Estimates from a network trained on simulations for real and hypothetical materials (not calculations):

BaNdAgS$_3$(2 1 0) in Pnma was studied in ML-r²SCAN+rVV10 (remark: 4f levels left out), where its VBM depth below vacuum equals 4.84 eV.
Within ML-r²SCAN, LaAu$_2$Se$_2$(1 0 3) in I4$_1$/amd is found to have a VBM depth below vacuum of 5.20 eV.
The (001) surface of Cs3La2YO6 in C2/m was studied in ML-r²SCAN, where its VBM depth below vacuum equals 1.70 eV.
magnesium selenide(1 1 0) in F-43m was studied in ML-r²SCAN, where its VBM depth below vacuum equals 6.48 eV.
The (001) surface of Cs2Lu4SnSe9 in Amm2 was studied in ML-r²SCAN+rVV10, where its VBM depth below vacuum equals 3.01 eV.
nickel molybdate(0 1 0) in P-1 was studied in ML-r²SCAN, where its VBM depth below vacuum equals 7.07 eV.
Within ML-r²SCAN, TlAg$_2$AsS$_4$(0 0 1) in I-42m is found to have a VBM depth below vacuum of 5.27 eV.
Within ML-r²SCAN, BeZn$_2$P$_2$(1 1 0) in I-42d is found to have a VBM depth below vacuum of 5.06 eV.
Within ML-r²SCAN, ordered Zn$_{0.5}$Cd$_{0.5}$Se(1 0 0) in Pmn2$_1$ is found to have a VBM depth below vacuum of 5.99 eV.
Ni$_3$(ScO$_3$)$_2$(0 1 1) in Pnnm was studied in ML-r²SCAN, where its VBM depth below vacuum equals 4.99 eV.
Within ML-r²SCAN, Ag$_2$CoTi$_2$S$_6$(1 0 0) in C2/m is found to have a VBM depth below vacuum of 5.61 eV.
Within ML-r²SCAN, the (101) surface of Lu2SeO2 in Pnma is found to have a VBM depth below vacuum of 5.09 eV.